{"formula": "melt-quenched amorphous SiAlYON (22.5 at.% Si, 12.9 at.% Al, 1.5 at.% Y, 56.2 at.% O and 6.9 at.% N)", "xc": "ML-DFT (r2SCAN)", "remark": "a learned potential made the glass", "predicted band gap (tail states included) [eV]": 3.94}